Machine-learning estimates, not calculations

Crystal	Theory	Remark	Work of separation [J/m²]
Zn₂SnO₄(100) [Imma] [spinel (110)]/MgRh₂O₄(110) [Fd3̄m]	ML-r²SCAN+rVV10	-	3.79
Im-3m Na(110) on R-3 Ba2BiSbO6(10-14)	ML-r²SCAN+rVV10	this method failed a lab check: work of separation	1.03
AlB₂(0001) [P6/mmm]/C(110) [Fd3̄m]	ML-r²SCAN+rVV10	this method failed a lab check: work of separation	4.45
Li₃Sb(100) [Fm3̄m]/Zn₂V₂O₇(110) [C2/m]	ML-r²SCAN+rVV10	-	1.29
ScS(100) [Fm3̄m]/BaHfN₂(001) [P4/nmm]	ML-r²SCAN+rVV10	this method failed a lab check: work of separation	0.53
Bi₂Se₃(0001) [R3̄m]/SnF₃(111) [Fm3̄m]	ML-r²SCAN+rVV10	-	0.16
Mn₂Au(001) [I4/mmm]/FeNi₃(100) [Pm3̄m]	ML-r²SCAN+rVV10	-	4.3
I4/m Nb5Te4(100) on Fm-3m LaMg3(110)	ML-r²SCAN+rVV10	-	0.89
ScSb(100) [Fm3̄m]/ZnF₂(100) [P4₂/mnm]	ML-r²SCAN+rVV10	this method failed a lab check: work of separation	0.89
Ir₃Si(001) [I4/mcm]/In(101) [I4/mmm]	ML-r²SCAN+rVV10	-	3.5
DyH₂(111) [Fm3̄m]/BaMg₂Bi₂(101̄1) [P3̄m1]	ML-r²SCAN+rVV10	this method failed a lab check: work of separation	0.76
GeO₂(101̄1) [P3₁21]/MgWO₄(010) [P2/c]	ML-r²SCAN+rVV10	-	0.8
Cd(0001) [P6₃/mmc]/Al(100) [Fm3̄m]	ML-r²SCAN+rVV10	-	1.2
Ni₃P(110) [I4̄]/TaMoN(001) [P4/nmm]	ML-r²SCAN+rVV10	-	2.24
Fm-3m K2PdCl6(111) on P63/mmc K3P(10-10)	ML-r²SCAN+rVV10	-	1.34
Yb(100) [Fm3̄m]/ZrMo₂(111) [Fd3̄m]	ML-r²SCAN+rVV10	-	2.52
ZnGa₂Te₄(100) [I4̄]/ThOTe(001) [P4/nmm]	ML-r²SCAN+rVV10	-	0.21
Zr₅Te₄(100) [I4/m]/YGe₃(001) [Cmcm]	ML-r²SCAN+rVV10	-	1.27
Cr₅B₃(101) [I4/mcm]/RbHoSe₂(101̄4) [R3̄m]	ML-r²SCAN+rVV10	this method failed a lab check: work of separation	1.54
P-3m1 CaI2(0001) on P-3m1 La2O3(0001)	ML-r²SCAN+rVV10	-	0.23
ScB₁₂(110) [Fm3̄m]/Si(110) [Fd3̄m]	ML-r²SCAN+rVV10	this method failed a lab check: work of separation	3.43
MgAu(100) [Pm3̄m]/MgSe₂(100) [Pa3̄]	ML-r²SCAN+rVV10	this method failed a lab check: work of separation	2.43
FeSi(110) [P2₁3]/Te(101̄0) [P3₁21]	ML-r²SCAN+rVV10	-	1.64
Ti₅Se₄(110) [I4/m]/In(110) [I4/mmm]	ML-r²SCAN+rVV10	-	0.98
RbAgO(110) [I4/mmm]/Ge₂Sb₂Te₅(0001) [P3̄m1]	ML-r²SCAN+rVV10	-	0.34
NbGe₂(0001) [P6₂22]/RuAl(110) [Pm3̄m]	ML-r²SCAN+rVV10	-	4.16
ZrGe₂(010) [Cmcm]/InP(100) [F4̄3m]	ML-r²SCAN+rVV10	this method failed a lab check: work of separation	2.24
MnF₂(100) [P4₂/mnm]/Ba₂MgWO₆(110) [Fm3̄m]	ML-r²SCAN+rVV10	-	1.12
Nb₃Al₂C(110) [P4₁32]/HfS₃(001) [P2₁/m]	ML-r²SCAN+rVV10	this method failed a lab check: work of separation	2
HfRu(111) [Pm3̄m]/V₃B₂(110) [P4/mbm]	ML-r²SCAN+rVV10	-	5.19
I-42m Cu2CdSnTe4(001) on Pnnm RuSb2(010)	ML-r²SCAN+rVV10	-	0.6
Ni(111) [Fm3̄m]/HfIr₃(100) [Pm3̄m]	ML-r²SCAN+rVV10	-	5.09